Machine-learning estimates for materials that may not exist (not calculations)

SrCa7Ge16O40 [Cm]
functional: ML-DFT (r2SCAN)
bulk modulus B: 138 GPa

Cu2In3Al [P-4m2]
functional: ML-DFT (r2SCAN)
unscreened free-carrier plasma energy ħω_p: 8.04 eV

Pt3Sn2Ga [P-31m]
functional: ML-DFT (r2SCAN)
E: 120 GPa

LiAlSi [F-43m], Li vacancy, in the growth that favours it most
functional: ML-r2SCAN with HSE06 band edges
remark: further charges may be stable
formation energy E_f of the defect with charge 0 for a Fermi level at the top of the valence band: 0.66 eV

Cs3Ca3Nb3Ag2S13 [P-1]
functional: ML-r2SCAN + SOC
spin-splitting coefficient α for conduction electrons: 0.0000 eV Å

Li5Zn2Ni3In5O15 [Cmcm]
functional: ML-DFT (r2SCAN)
maximum local magnetic moment: 1.64 Bohr magnetons

GaAs3Se6 [P21/m]
functional: ML-r2SCAN+rVV10
crystallographic density D_x: 5.09 g/cm³

SrPdAgZn [P4/m]
functional: ML-DFT (r2SCAN)
absorptive part of the interband relative permittivity at 0.75 eV: 39.5